Machine-learning estimates for known or invented materials

CuHg2AlO4 [Pmn21], F on O's site by ML-HSE06 hybrid DFT (remark: further charges may be stable) => donor level (1+/0) above Ev 0.76 eV